# Output of a DFT surrogate for known or invented materials (not simulated directly)

With ML-r2SCAN+rVV10, we obtain for ThTi4In2Bi2Sb2 (P222) a states at Fermi level of 0.510 per eV per atom.